The following values are all machine-learning estimates of the named functional's results, rather than calculations or measurements. Some random noise has been added.

The ML-predicted DFT (r2SCAN) solute segregation energy (energy with the dopant at its preferred interface site less that with it in the semiconductor) for a single Sn atom replacing Si located at the SiGe(110)/zirconium digermanide boundary (remark: an idealized interface) is -0.60 eV.
We consider an extra B atom between lattice sites sitting between the strontium monosilicide film and the silicon(110) surface (remark: an idealized interface), for which the ML-predicted DFT (r2SCAN) segregation energy (best interface site versus semiconductor bulk, negative values favour pile-up) is about -3.5 eV.
The short answer is that the ML-predicted DFT (r2SCAN) interfacial dopant segregation energy for the Mo interstitial at the plane of contact between amorphous Ge0.3Si0.7O2 and silicon(100) (remark: an idealized interface; a learned potential made the glass) is 0.3 eV.
For Sb substituting for Ge located at the germanium(100)/amorphous silica boundary (remark: an idealized interface; a learned potential made the glass), the segregation energy (energy change on moving the dopant from inside the semiconductor to its most stable interface site) at the ML-predicted DFT (r2SCAN) level of theory is -0.35 eV.
What does ML-predicted DFT (r2SCAN) give for the segregation energy of the copper/silicon(111) interface with the W_i defect (remark: an idealized interface)? -1.34 eV.
We report the ML-predicted DFT (r2SCAN) segregation energy (dopant energy at the best interface site minus that inside the semiconductor) for an interstitial Ag atom at the boundary between silicon(110) and a film of antimony (arsenic type) (remark: an idealized interface) as -2.1 eV.
The ML-predicted DFT (r2SCAN) data give the bulk-to-interface transfer energy (dopant energy at the best interface site minus that in the semiconductor) for the S interstitial at the interface between Zr5Pb3 and silicon(100) (remark: an idealized interface) as -3.71 eV.
When an interface between amorphous Y0.8Ta0.2O1.7 and SiGe3(001) containing an interstitial C atom (remark: an idealized interface; a learned potential made the glass) is treated with ML-predicted DFT (r2SCAN), the energy of segregation (dopant at the optimal interface site minus dopant in the semiconductor) is -0.5 eV.
The ML-predicted DFT (r2SCAN) value of the dopant segregation energy (best interface site relative to the semiconductor interior, negative if the interface is preferred) for a single Se atom replacing Ge at the gold/germanium(100) interface (remark: an idealized interface) is -2.1 eV.
Here the interface segregation energy (referenced to the dopant inside the semiconductor, negative if the best interface site attracts it) for interstitial C at the buried interface of amorphous B0.9Hf0.1O1.55-covered silicon(100) (remark: an idealized interface; a learned potential made the glass) is given by ML-predicted DFT (r2SCAN) as -0.92 eV.
Modelling one Li atom in an interstitial position at the interface of silicon(110) with an overlayer of HfMo2 (remark: an idealized interface) with ML-predicted DFT (r2SCAN), one finds that the segregation energy per atom (most stable interface position minus a position inside the semiconductor) is -0.9 eV.
ML-predicted DFT (r2SCAN) interfacial segregation energy for the Sc_i defect at an interface site in the calcium digermanide/silicon(111) stack (remark: an idealized interface): -0.6 eV.
In the ML-predicted DFT (r2SCAN) description of the Zr_i defect at an interface site in the amorphous Ta0.8Zr0.2O2.4/SiGe3(001) stack (remark: an idealized interface; a learned potential made the glass), the energy of segregation (dopant at the optimal interface site minus dopant in the semiconductor) is about -3.3 eV.
In the case of interstitial Li at the interface of Si3Ge(001) with an overlayer of amorphous scandium oxide (remark: an idealized interface; a learned potential made the glass), the interfacial segregation energy from ML-predicted DFT (r2SCAN) is -2.3 eV.
